Approximate values from a learned model for known or invented materials (not calculations)

Formula  Space group  System  Method  Remark  Result
amorphous Sr70Zn30 oxynitride with 24% N  -  -  ML-r²SCAN with HSE06's shift  a learned potential made the glass; this method failed a lab check  estimated Tauc gap 2.53 eV
HgBe<sub>2</sub>S<sub>3</sub>  Fdd2  Be interstitial migration, ion charge: 2, path: the easiest  ML-r²SCAN on a learned potential's paths  -  migration energy ΔE<sub>m</sub> 0.85 eV
HoLiTe<sub>2</sub>  Fdd2  -  ML-r²SCAN+rVV10  without LO-TO splitting  ω<sub>max</sub>(Γ) 236 1/cm
Ga<sub>0.6875</sub>In<sub>0.3125</sub>Sb/Hg<sub>0.3125</sub>Cd<sub>0.6875</sub>S<sub>0.5625</sub>Se<sub>0.4375</sub>, coherently strained to (110)-oriented InP  -  -  ML-HSE06 + spin-orbit coupling  this method failed a lab check  valence band discontinuity ΔE<sub>v</sub> (positive if higher in In<sub>0.3125</sub>Ga<sub>0.6875</sub>Sb) 1.71 eV